Formula  Space group  System  Theory  Change of net moment [μB]
Sc3Ge3As2  C2/c  neutral V_Sc, scandium-rich environment  ML-r²SCAN+rVV10  0.00
MnRu6Ge6  P6/mmm  neutral Mn vacancy, Mn-rich  ML-r2SCAN  -2.79
La4N2Se3  C2/m  neutral V_N, nitrogen-rich environment  ML-r2SCAN  0.68
Nb2PdO7  C2/m  neutral O vacancy, O-rich  ML-r²SCAN+rVV10  0.02
Sb2Te2S  R-3m  neutral S vacancy, S-rich  ML-r²SCAN+rVV10  0.00
C9H16N2O3  P1  neutral O vacancy, O-rich  ML-r2SCAN  -0.03
V4Sb3  C2/m  neutral Vac_V, vanadium-rich environment  ML-r2SCAN  2.57
YZrTi2Sn2Pt6  P4/mmm  neutral V_Ti, titanium-rich environment  ML-r2SCAN  0.01
TiV3Sn2C2  P4  neutral Vac_Sn, tin-rich environment  ML-r2SCAN  0.00
VBO3  R-3c  neutral Vac_B, boron-rich environment  ML-r²SCAN+U  -3.43
LaRhGa  Pnma  neutral V_La, lanthanum-rich environment  ML-r2SCAN  0.00
Sr6YRh(LaO3)6  R-3  neutral V_O, oxygen-rich environment  ML-r2SCAN  -0.01
Ga3Ir  Pm-3n  neutral V_Ir, iridium-rich environment  ML-r2SCAN  0.00
BeTiO3  P4_322  neutral V_O, oxygen-rich environment  ML-r2SCAN  0.01
Ba5Hf5V6Sb4O40  C2/m  neutral O vacancy, O-rich  ML-r2SCAN  -0.01
TiW2O8  P-3m1  neutral V_O, oxygen-rich environment  ML-r²SCAN+rVV10  0.01
UY4Al8  I4/mmm  neutral V_U, uranium-rich environment  ML-r2SCAN  3.17
Hf2Mg4CuGe  R-3m  neutral V_Mg, magnesium-rich environment  ML-r2SCAN  -0.01
Al4C  Cm  neutral C vacancy, C-rich  ML-r2SCAN  0.00
Cu6PbWSe8  F-43m  neutral V_W, tungsten-rich environment  ML-r2SCAN  -0.03
Co(C10H8N2)(C2O4)  C2  neutral V_O, oxygen-rich environment  ML-r2SCAN  -0.01
LiAg2Ge  Fm-3m  neutral V_Ge, germanium-rich environment  ML-r2SCAN  0.00
GaGe4  P3_121  neutral V_Ga, gallium-rich environment  ML-r2SCAN  0.00
InSbS  C2/m  neutral V_Sb, antimony-rich environment  ML-r²SCAN+rVV10  1.01